the tugarinovite-structured WO2(100)/CoAl(110) interface was studied in ML-r²SCAN+rVV10 (remark: this method failed a lab check), where its work of separation equals 2.04 J/m².
glassy Zn0.42Si0.33Ge0.25Ox was studied in ML-r²SCAN+rVV10 (remark: a learned potential made the glass), where its energy of formation ΔEf equals -2.14 eV per atom.